ML estimates (not calculations):

## InP/ZnTe on GaSb(001)
ML-HSE06 with spin–orbit coupling results
remark: this method failed a lab check
electron barrier from the first layer into the second: 1.11 eV

## amorphous Si0.61Al0.33P0.06O0.76N0.73
ML-r2SCAN+rVV10 results
remark: a learned potential made the glass
formation energy: -2.01 eV/atom

## Cu3Au(111) bonded to BaO-terminated BaZrO3(001)
ML-r2SCAN+rVV10 with HSE06 band edges results
electron barrier: 2.09 eV

## amorphous W72B10Al9Zr9
ML-DFT (r2SCAN) results
remark: a learned potential made the glass; the modulus is about 15% above a fully relaxed glass's
Young's modulus: 204 GPa

## InGa3N4(010) [wurtzite (11-20)] covered by ThNi2(10-10)
ML-r2SCAN+rVV10 with HSE06 band edges results
remark: this method failed a lab check
electron barrier: 0.36 eV

## Pa6MnAg (I4/mmm)
ML-DFT (r2SCAN) results
formation energy: 0.10 eV per atom

## La3AlCr6Si6C11 (P4/mmm), (102) surface
ML-RPBE results
work function: 3.56 eV

## TiTaWMo (F-43m), W migration by the vacancy mechanism, path: the easiest
ML-r2SCAN on a learned potential's paths results
migration barrier: 2.20 eV

## ThMo6Se2S6 (R-3), temperature: 300
ML-DFT (r2SCAN) results
mean lattice thermal conductivity with one isotope of each element at 300 K by the Boltzmann equation in r2SCAN: 3.23 W/(m K)

## YCoGeO5 (Pbam)
ML-HSE06 with spin-orbit coupling results
estimated band gap: 3.91 eV

## RhPd4Al (111) (F-43m)
ML-RPBE results
adsorption energy of O by RPBE: 0.53 eV

## HoN(100)/TiO2(110) [P42/mnm] stack
ML-r2SCAN+rVV10 with HSE06 band edges results
remark: 4f levels left out
valence offset (film less substrate): 2.85 eV